A machine-learned model estimated all of the following values to approximate the stated functional; they are not calculations or measurements. Some random noise has been added.

The binding energy (positive if they attract) (between neutral defects) for the vacancy-copper pair (V$_{\mathrm{Zn}}$–Cu$_{\mathrm{i}}$) in zinc telluride (#216), according to estimated HSE06, is about 3.31 eV.
If estimated HSE06 is used for a vacancy whose nearest neighbours include two Sn and one Be in diamond cubic silicon, the resulting vacancy-dopant cluster binding energy (amount by which the neutral cluster lies below all its isolated neutral parts) is about 3.8 eV.
Property: dopant segregation energy (positive if the dopant prefers the semiconductor interior to every interface site); system: one tin atom in place of a host Si atom at the Ta5Si3/Si (111) interface (remark: an idealized interface); estimated r2SCAN value: -0.3 eV.
Density functional theory with estimated r2SCAN puts the segregation energy (best interface site versus semiconductor bulk, negative values favour pile-up) for an interstitial palladium atom at the plane of contact between TiCu2Al (relaxed from COD 1541231) and Si (110) (remark: an idealized interface) at -2.0 eV.
